Estimates, from a fitted model

For each compound: ML-estimated melting point [K]; ML-estimated thermal conductivity κ [W/m·K]; ML-estimated Debye temperature [K]
Fe2(TeO4)3, 1300 9.4 487
CsGa2CuI6Br3, 570 0.440 114
CuGaBr4, 560 0.91 153
K2RbGaF6, 1200 1.58 300
Eu4Br5, 1100 1.02 159
Hf4CdNi, 1500 12.4 241
CaAl8Mo3, 1800 5.8 522
gallium(III) hydride, 230 6.0 257
LaIn, 1500 13.2 184
rhombohedral KRh3 (R3m, no. 160), 1400 25.8 269
In0.06Ga0.94N, 2100 42.9 604
Tl3AsO3, 680 0.77 139
IrPd, 2100 104 360
Rb9SbTe6, 960 0.51 120
VSbPt, 1400 4.52 241
Cs3PrC2Cl8, 750 0.463 152
CaCd, 1100 69 236
F2, 78 2.33 157
Si0.75Sn0.25O2, 1600 7.0 586
potassium tin trichloride, 530 0.63 168
Rb3PtBr5, 800 0.60 123
Cr5Co2, 1700 6.9 535
cubic Cs3CeBr6 (Fm-3m, no. 225), 1000 0.54 118
monoclinic Cu(BrO3)2 (P21, no. 4), 550 2.09 240
SrSiGa2S6, 1300 0.96 298
NiBi2, 820 17.7 158
Cs3In2Br9, 810 0.444 118
CaPd, 1300 123 234
PrNbO4, 2000 2.75 391
Rb3TbIrF10, 1000 1.15 227
NaSbSe3, 690 0.90 159
orthorhombic F3SV (Pnma, no. 62), 600 1.57 279